Machine-learning estimates for real and hypothetical materials (not simulated directly)

RuTi5Sb3 [P6_3/mcm]
functional: ML-r2SCAN
universal anisotropy factor AU: 0.65